Learned estimates of DFT results (not calculations).

| crystal | symmetry | system | method | remark | result |
|---|---|---|---|---|---|
| TbPdIn5 | No. 123 | - | ML-DFT-r2SCAN | - | phonon-limited resistivity at 300 K 15.3 μΩ cm |
| RbZrF5 | P-1 | - | ML-PBE0 | without LO-TO splitting | highest zone-center phonon frequency 604 cm-1 |
| TaN | C2/m | (100) surface | ML-DFT-r2SCAN | - | work function 3.43 eV |
| Ho2Co2Ga | No. 71 | - | ML-DFT-r2SCAN | - | bulk modulus 92 GPa |
| Y2CoOs3Si4 | No. 134 | - | ML-DFT-r2SCAN | - | shear modulus 93 GPa |
| Ca6Pd3Be2Zn4(13-2) | No. 12 | - | ML-DFT-r2SCAN | - | adsorption energy of CO by r2SCAN -1.34 eV |
| SrGe on ZnSe(110) | - | - | ML-DFT-r2SCAN | - | interface energy -1.32 J/m² |
| largely disordered Al3Lu/HfSiO4 interface | - | - | ML-DFT-r2SCAN | a learned potential made the glass | unrelaxed work of separation 1.95 J/m² |
| crystalline Nb3Al/HfO2 interface | - | - | ML-DFT-r2SCAN | a learned potential made the glass | unrelaxed work of separation 2.79 J/m² |
| Dy6Ti4SnN5 | Pmma | (001) surface | ML-DFT-r2SCAN | - | surface energy 1.05 J/m2 |
| a-Fe63Co23Al11B3 | - | - | ML-DFT-r2SCAN | a learned potential made the glass | formation energy 0.01 eV/atom |
| Ca2Rh3Bi4 | Fmmm | (101) surface | ML-DFT-r2SCAN | - | work function 3.83 eV |
| Rb2BeH4 | No. 62 | - | ML-DFT-r2SCAN | - | hole mass 3.7 m_e |
| MnTa/ZrO2 interface | - | - | ML-DFT-r2SCAN | a learned potential made the glass; this method failed a lab check | effective work function 3.99 eV |
| Al0.0625Ga0.9375As0.5Sb0.5/In0.125Al0.5Ga0.375As0.25Sb0.75 on a (001) GaSb substrate | - | - | ML-HSE06 + SOC | this method failed a lab check | hole barrier from the first layer into the second 0.18 eV |
| Li2CaAs | No. 216 | - | ML-DFT-r2SCAN | - | phonon-limited resistivity at 300 K 40.2 μΩ cm |
| cubic Rb2PbCl6(110)/cubic Bi2Sn2O7(110) interface | - | - | ML-r²SCAN+rVV10 | this method failed a lab check | work of separation 0.36 J/m² |
| amorphous W oxynitride with 40% N | - | - | ML-r²SCAN+rVV10 | a learned potential made the glass | Young's modulus 90 GPa |
| TlInI2 | No. 38 | - | ML-r²SCAN+rVV10 | - | mean electron effective mass 0.30 m_e |
| Ca5As4P4 | No. 12 | neutral V(As) defect, under arsenic-rich conditions | ML-r²SCAN+rVV10 | - | formation energy 1.67 eV |
| In0.25Al0.125Ga0.625N/In0.0625Al0.8125Ga0.125N on In0.0625Al0.9375N(0001) | - | - | ML-HSE06 + SOC | this method failed a lab check | hole barrier from the first layer into the second 0.80 eV |
| Au(111)/LaOBr(001) stack | - | - | ML-r²SCAN+rVV10 with HSE06 band edges | - | electron barrier 2.13 eV |
| HgFe2(010) | No. 65 | - | ML-RPBE | - | adsorption energy of OH by RPBE 0.88 eV |
| amorphous Ge30Ga11Se43Te16 | - | - | an ML model of a learned potential | - | density 4.75 g/cm³ |